Predictions of a model fitted to DFT for real and hypothetical materials (not calculations):

| formula | space group | case | theory | remark | result |
|---|---|---|---|---|---|
| As2 Ge1 O6 | #162 | - | ML-r2SCAN | - | hole eff. mass 0.9 mₑ |
| Ba1 Ra1 S5 Se1 Zr2 | #11 | - | ML-r2SCANh | - | high-frequency dielectric constant 6.7 |
| B15 Cu16 In1 Se32 | #82 | - | ML-r2SCAN | without LO-TO splitting | maximum zone-center phonon frequency (no LO-TO splitting) 610 cm-1 |
| amorphous Sc2O3-Ta2O5 (molar ratio 90:10) | - | - | ML-r2SCAN with HSE06's shift | a learned potential made the glass; this method failed a lab check | predicted Tauc gap energy E_T 5.2 eV |
| amorphous B74H26 (density 1.748 g/cm³) | - | - | ML-r2SCAN+rVV10 | a learned potential made the glass | per-atom formation energy 0.1 eV atom⁻¹ |
| BaSe3 (barium triselenide) | #113 | Cl on the Se site | ML-HSE06 | further charges may be stable | E(0/1-) - E_VBM 1.1 eV |
| In1 Pd1 Ti2 | #139 | - | ML-r2SCAN, quasi-harmonic to first order | - | average linear CTE at 300 K (r2SCAN) 11 ppm/°C |
| ζ-Ti4N3 | - | - | ML-r2SCAN+rVV10 | - | bulk modulus B_0 239 GPa |
| H6 P1 Si3 | #199 | - | ML-r2SCAN | - | elastic shear modulus 3.6 GPa |
| NbNi3 on α-Ga2O3(11-20) | - | - | ML-r2SCAN with HSE06 band edges | this method failed a lab check | n-type SBH 0.7 eV |
| Li in Cu at 500 K | - | - | ML-r2SCAN | - | Gibbs energy of GB segregation -0.3 eV |
| monolayer PbI2 on Ag(100) | - | - | ML-r2SCAN+rVV10 with HSE06 band edges | this method failed a lab check | n-type SBH -0.2 eV |